Surrogate-model predictions

I4/mcm Cr5B3(101) on P63/m Nb3S4(10-10) by ML-r2SCAN+rVV10 => work per unit area to separate the interface into two free surfaces 2.7 J m⁻²